Estimates for ideal, clean interfaces

Calculations on β-Ta<sub>2</sub>N(0001) on a bcc molybdenum(110) substrate with estimated r2SCAN+rVV10 yield a work of separation of 6.26 J/m².
With estimated r2SCAN+rVV10, we obtain for NaCl-type ThGe(100) on an orthorhombic silicon diselenide (010) substrate (remark: this method failed a lab check: work of separation) a work of separation of 0.53 J/m².
Calculations on bcc tungsten(100) on a rhombohedral nickel carbide (10-14) substrate with estimated r2SCAN+rVV10 yield a work of separation of 5.6 J/m².
With estimated r2SCAN+rVV10, we obtain for cubic MgAg(100) on a bcc molybdenum(110) substrate a work of separation of 2.75 J/m².
With estimated r2SCAN+rVV10, we obtain for fcc platinum(111) on a cubic SrMg(111) substrate a work of separation of 3.66 J/m².
Calculations on cubic cobalt aluminide (110) on a rutile iridium oxide (100) substrate with estimated r2SCAN+rVV10 yield a work of separation of 3.55 J/m².
Calculations on P21/m HfTe3(001) on P6/mmm ThIr5(11-21) with estimated r2SCAN+rVV10 yield a work of separation of 1.84 J/m².
With estimated r2SCAN+rVV10, we obtain for P4/nmm BiOF(001) on P-3m1 CaMg2As2(0001) a work of separation of 0.94 J/m².
Calculations on α-V<sub>3</sub>S(101) on a bcc lithium(100) substrate with estimated r2SCAN+rVV10 yield a work of separation of 1.7 J/m².
With estimated r2SCAN+rVV10, we obtain for cubic vanadium nitride (100) on a monoclinic Ba<sub>2</sub>ZnO<sub>3</sub>(001) substrate (remark: this method failed a lab check: work of separation) a work of separation of 1.26 J/m².
With estimated r2SCAN+rVV10, we obtain for F-43m TaRuSb(110) on F-43m BAs(111)B a work of separation of 1.83 J/m².
With estimated r2SCAN+rVV10, we obtain for L12 CuAu<sub>3</sub>(111) on a bcc lithium(100) substrate a work of separation of 2.47 J/m².
With estimated r2SCAN+rVV10, we obtain for cubic ruthenium aluminide (100) on a cubic calcium selenide (100) substrate (remark: this method failed a lab check: work of separation) a work of separation of 1.97 J/m².
With estimated r2SCAN+rVV10, we obtain for cubic titanium carbide (100) on a hexagonal LaGa<sub>2</sub>(10-12) substrate a work of separation of 2.09 J/m².
Calculations on pyrite-type palladium diarsenide (110) on an antiperovskite Ti<sub>3</sub>AlN(100) substrate with estimated r2SCAN+rVV10 yield a work of separation of 2.5 J/m².
Calculations on P6/mmm SrAg5(0001) on R-3m SnSb2Te4(0001) with estimated r2SCAN+rVV10 (remark: this method failed a lab check: work of separation) yield a work of separation of 0.98 J/m².
With estimated r2SCAN+rVV10, we obtain for tetragonal Zr<sub>3</sub>Te(101) on a monoclinic Ni<sub>3</sub>Sn<sub>4</sub>(100) substrate a work of separation of 2.79 J/m².
With estimated r2SCAN+rVV10, we obtain for CuAu(101) on C(0001) (graphite structure) (remark: this method failed its lab check) a work of separation of 0.45 J/m².
Calculations on C15 MgCu<sub>2</sub>(111) on a tetragonal AlInAs<sub>2</sub>(001) [zincblende (100)] substrate with estimated r2SCAN+rVV10 (remark: this method failed a lab check: work of separation) yield a work of separation of 1.62 J/m².
With estimated r2SCAN+rVV10, we obtain for tetragonal dimolybdenum boride (211) on a L12 ThRh<sub>3</sub>(100) substrate a work of separation of 5.12 J/m².
Calculations on P-6m2 NbN(10-10) on Cmcm CaAg(111) with estimated r2SCAN+rVV10 yield a work of separation of 2.1 J/m².
Calculations on bcc lithium(111) on a fcc rhodium(100) substrate with estimated r2SCAN+rVV10 yield a work of separation of 3.41 J/m².
With estimated r2SCAN+rVV10, we obtain for Pnnm NiSb2(010) on P63/mmc Ru(10-10) a work of separation of 2.79 J/m².
Calculations on Imma BaAg2(011) on F-43m ZnSe(110) with estimated r2SCAN+rVV10 (remark: this method failed a lab check: work of separation) yield a work of separation of 0.88 J/m².
With estimated r2SCAN+rVV10, we obtain for trigonal Ti<sub>3</sub>O(10-10) on an α-Pa(101) substrate a work of separation of 3.7 J/m².
With estimated r2SCAN+rVV10, we obtain for tetragonal AlGaAs<sub>2</sub>(001) [zincblende (100)] on a cubic barium stannate (110) substrate a work of separation of 1.11 J/m².
With estimated r2SCAN+rVV10, we obtain for orthorhombic molybdenum diphosphide (111) on a hexagonal vanadium diboride (10-11) substrate a work of separation of 2.72 J/m².
Calculations on fcc platinum(111) on a cubic YIr<sub>2</sub>(100) substrate with estimated r2SCAN+rVV10 yield a work of separation of 4.03 J/m².
With estimated r2SCAN+rVV10, we obtain for cubic ScPt<sub>3</sub>(111) on a rock-salt potassium hydride (100) substrate (remark: this method failed a lab check: work of separation) a work of separation of 1.02 J/m².
With estimated r2SCAN+rVV10, we obtain for hexagonal technetium(0001) on a tetragonal zinc fluoride (100) substrate (remark: this method failed a lab check: work of separation) a work of separation of 1.03 J/m².
With estimated r2SCAN+rVV10, we obtain for tetragonal MnGa(001) on a hexagonal cadmium sulfide (10-10) substrate (remark: this method failed a lab check: work of separation) a work of separation of 1.51 J/m².
Calculations on hexagonal tungsten diselenide (0001) on a tetragonal Sr<sub>2</sub>ZnN<sub>2</sub>(001) substrate with estimated r2SCAN+rVV10 yield a work of separation of 0.51 J/m².